* Ti4VMn5 (P4/mmm): ML-DFT (r2SCAN) bulk modulus 88 GPa
* NaNbO₃/PbSnₓTi₁₋ₓO₃ (x = 0.25), pseudomorphic on AgTa₀.₂₅Sb₀.₇₅O₃(001): an ML model of a dielectric-dependent hybrid+SOC (remark: this method failed a lab check) hole barrier from the first layer into the second -1.10 eV
* Rb₂NaAgF₆ (Fm-3m, cubic): ML-DFT (r2SCAN) hole mass 8.0 m_e
* Ca (001) coating on Ti-terminated Ti₂AlC (0001): ML-r2SCAN+rVV10 (remark: this method failed a lab check) work of separation 1.96 J/m²
* K₆Sm(BO₃)₃ (P2₁/c, monoclinic): ML-DFT (r2SCAN) (remark: 4f levels left out) predicted band gap 4.06 eV
* Pr4Te3Se (R-3m), (01-18) surface: ML-r2SCAN+rVV10 surface energy 0.60 J/m2
* Ba₆Fe₃TeW₂O₁₈ (R-3, rhombohedral): ML-r2SCAN+U (remark: without LO-TO splitting) top optical phonon 812 cm-1
* CoSb₂ (P-43m, cubic): ML-r2SCAN, quasi-harmonic to first order mean linear thermal expansion at 300 K by r2SCAN 10.3 10⁻⁶/K